Learned estimates of DFT results for materials that may not exist.

Task: estimate the ML-r²SCAN result for Ta8TcNi3Ge3Au (Pmmm).
Answer: estimated band gap 0.0 eV